At the ML-HSE06 level, Y3MnInSe7 (C2/c) shows an ion-clamped dielectric constant of 7.35.
At the ML-HSE06 level, Rb2Zr3OF12 (R-3m, No. 166) shows an ion-clamped dielectric constant of 2.41.
According to ML-HSE06, La5Ce5H24Ru4 (C2221) has an ion-clamped dielectric constant of 7.76.
At the ML-r2SCAN level, Ba3SrAg8Ge4S16 (P-42m, No. 111) shows a r2SCAN high-frequency relative permittivity of 5.91.
According to ML-r2SCAN, CuAuGa2S4 (I-4, No. 82) has a r2SCAN high-frequency relative permittivity of 8.1.
According to ML-r2SCAN, Fe2Si4O11 (P1) has a r2SCAN high-frequency relative permittivity of 2.84.
At the ML-r2SCAN level, MnIr2Br3Cl5 (Cm, No. 8) shows a r2SCAN high-frequency relative permittivity of 4.75.
According to ML-r²SCAN+U and HSE06, TlV2O2F6 (P1, No. 1) has an ion-clamped dielectric constant of 3.03.
At the ML-HSE06 level, NdMnSbO (P4/nmm, No. 129) shows an ion-clamped dielectric constant of 9.0.
According to ML-HSE06, NiGeO3 (R-3) has an ion-clamped dielectric constant of 4.06.
At the ML-HSE06, on the structure from r²SCAN+U level, barium manganese carbonate (BaMn(CO3)2) (P-31c, No. 163) shows an ion-clamped dielectric constant of 2.79.
According to ML-HSE06, LiCuZnGeO4 (Pc, No. 7) has an ion-clamped dielectric constant of 3.47.